A fitted model's guesses for possibly hypothetical materials (not calculations).

We ran ML-r²SCAN + spin-orbit coupling on BaCa2PN (space group #123) and found that its r2SCAN gap with the coupling is 0.48 eV. We ran ML-DFT (r2SCAN) on Sm6ZrNb3Ga4Ag2 (space group #99) and found that its reflectance (633 nm) is 55.6 %. We ran ML-hybrid DFT (HSE06) on NaCa3Be3(BO3)3F4 (space group #160) and found that its birefringence is 0.054. We ran ML-DFT (r2SCAN) on Al8Ga6Co3Tc3 (space group #160) and found that its elastic constant (C44) is 76.9 GPa.